Predictions of a model fitted to DFT (not calculations)

With ML-r²SCAN+rVV10, we obtain for bilayer HfGeTe₄ (remark: this method failed a lab check) a work of separation of 0.35 J/m².
Calculations on the interface of PbSnO₃ with Pb₀.₅Sr₀.₅TiO₃, strained to BaSn₀.₅Ti₀.₅O₃ (001) with an ML model of a dielectric-dependent hybrid+SOC (remark: this method failed a lab check) yield an electron barrier from the first layer into the second of -0.1 eV.